Machine-learning estimates, not calculations

ML-estimated HSE06 predicts that a complex of an iron atom occupying a silicon site and substitutional phosphorus on the silicon sublattice in α-quartz SiO2 (remark: shallow levels aren't counted) has a ε(+1/0) referenced to the valence band edge of 1.18 eV.
surrogate r2SCAN predicts that substitutional S on the As sublattice diffusing with a As vacancy [0] in AlAs (F-43m) (zinc-blende) has a migration barrier of 2.59 eV.
ML-HSE06 predicts that an I_O substitution next to the O vacancy in rutile GeO2 (P42/mnm) (remark: shallow levels aren't counted) has a +3/+1 level, VBM-referenced of 2.19 eV.
ML-HSE06 gives Ru migration by the interstitial mechanism in ZrO2 (P42/nmc) (tetragonal, charge +1) a migration energy of 2.43 eV.
ML-HSE06 predicts that an extra, interstitial Cl atom beside Na substituting for Ga in zinc-blende GaAs has a fixed-charge binding energy (q = -2) of 0.6 eV.
surrogate HSE06 predicts that a complex of substitutional Mo on the Hf sublattice and the Hf vacancy in monoclinic HfO2 has a complex binding energy for total charge +2 of -0.06 eV.
ML-r2SCAN gives the P_N–V_N complex [+3] in AlN (P63mc) (wurtzite) an activation energy for migration of 3.07 eV.
surrogate HSE06 predicts that the Bi_Ge substitutional defect and Co at an interstitial site on neighbouring sites in germanium has a reaction energy gain for Bi_Ge(+1) + Co_i(+1) → Bi_Ge–Co_i(+2) of -0.34 eV.
surrogate HSE06 gives interstitial C beside substitutional Ta on the Zn sublattice in zinc-blende ZnS a fixed-charge binding energy (q = +1) of 0.69 eV.
ML-predicted r2SCAN gives vacancy-mediated P_Ga (V_Ga partner) with charge -1 in GaN (wurtzite) a migration barrier of 3.52 eV.
estimated HSE06 gives interstitial Cl beside P in place of one S atom in bulk 2H-WS2 a binding energy of the 0 complex of 1.24 eV.
surrogate HSE06 predicts that a complex of As occupying one N site and one Si atom in place of a host N atom at nearest-neighbour separation in bulk hexagonal BN (remark: shallow levels aren't counted) has an energy of the +1/0 transition above the valence band top of 2.73 eV.
ML-estimated HSE06 gives a nearest-neighbor pair of tantalum substituting for copper and calcium substituting for copper in Cu2O (Pn-3m) (remark: shallow levels aren't counted) a ε(+1/0) above the valence band maximum of 1.7 eV.
ML-HSE06 predicts that one Y atom in place of a host Si atom adjacent to the V_Ge defect in SiGe, ordered as zinc blende (the real alloy is random) (remark: shallow levels aren't counted) has a (+1/0) level measured from the valence band maximum of 0.1 eV.
surrogate HSE06 predicts that one Cl atom in an interstitial position and the V_Zn defect on neighbouring sites in wurtzite ZnO has a binding energy (positive if they attract) (v_Zn(-1) + Cl_i(+1) → v_Zn–Cl_i(0)) of 2.37 eV.
ML-r2SCAN gives interstitially diffusing Fe in the +1 charge state in BeO (wurtzite) a hopping barrier for long-range diffusion of 1 eV.
ML-estimated r2SCAN predicts that Ta migration by the vacancy mechanism in BAs (F-43m) (zinc-blende, on B's site, paired with a vacancy of B, charge -1) has an energy barrier for diffusion (excluding formation) of 3.73 eV.
ML-HSE06 gives the Sc_Zr-V_Hf pair in HfZrO4 (Pc) (an ordered alloy) an energy gain upon Sc_Zr(0) + v_Hf(0) → Sc_Zr–v_Hf(0) of 0.74 eV.
surrogate HSE06 predicts that Ga on Se's site next to P on Zn's site in zinc-blende ZnSe (remark: shallow levels aren't counted) has a thermodynamic charge transition level (0/-1) from the valence band of 2.29 eV.
surrogate HSE06 predicts that a complex of a germanium atom occupying a cadmium site and phosphorus substituting for cadmium in zinc-blende CdTe has a binding energy (positive if they attract) (Ge_Cd(0) + P_Cd(-1) → Ge_Cd–P_Cd(-1)) of 0.31 eV.
ML-estimated HSE06 gives a complex of an extra Fe atom between lattice sites and In at a site normally held by P at nearest-neighbour separation in zinc-blende InP (F-43m) an energy released by the reaction In_P(-1) + Fe_i(0) → In_P–Fe_i(-1) of 0.84 eV.
ML-HSE06 gives the In_Si-La_Si pair in zircon (ZrSiO4) (remark: shallow levels aren't counted) a +2/+1 level below the conduction band minimum of 6.33 eV.
ML-HSE06 predicts that Br on O's site next to Te on O's site in α-Al2O3 has a neutral-state association energy of 0.75 eV.
surrogate HSE06 predicts that In on Ca's site next to Zn on Ca's site in fluorite CaF2 (remark: shallow levels aren't counted) has a transition level for +1/-1 relative to the VBM of 7.43 eV.
ML-predicted HSE06 gives the Ag_Al-C_Al complex in rhombohedral LaAlO3 (R-3c) (remark: shallow levels aren't counted) a transition level above valence band (+1/0) of 0.97 eV.
estimated HSE06 gives an Ag atom occupying a Si site paired with a K atom at an interstitial site in 4H-SiC (remark: shallow levels aren't counted) a transition level above valence band (+1/0) of 0.43 eV.
ML-predicted HSE06 predicts that Sc on In's site next to Sn on In's site in bixbyite In2O3 has a binding energy (positive if they attract) (between neutral defects) of 0.03 eV.
ML-HSE06 predicts that the Co_i defect adjacent to the Sc-on-La substitution in A-type La2O3 has a binding energy (positive if they attract) (Fermi level at mid-gap) of 0.44 eV.
surrogate HSE06 gives Zn occupying one W site directly beside Zr on the W sublattice in 2H-WSe2 a binding energy associated with Zn_W(0) + Zr_W(-1) → Zn_W–Zr_W(-1) of 0.68 eV.
estimated r2SCAN predicts that S migration by the interstitial mechanism in GaSb (F-43m) (zinc-blende, charge 0) has a migration enthalpy of 0.75 eV.
surrogate HSE06 gives the first-neighbour pair formed by a single C interstitial and Si on the O sublattice in C-type Sc2O3 a E_B (neutral) of 3 eV.
ML-estimated HSE06 gives substitutional As on the Si site with the Mn interstitial as its nearest neighbour in silicon (remark: shallow levels aren't counted) a transition level above valence band (+1/0) of 0.86 eV.